Surrogate-model predictions

## fcc Cu(100) covered by hexagonal TaS2(0001)
estimated r2SCAN+rVV10 results
work of separation per unit area: 1.8 J/m2

## tetragonal Zr2Ni(101) covered by hexagonal Tm(0001)
estimated r2SCAN+rVV10 results
work of separation per unit area: 2.9 J/m2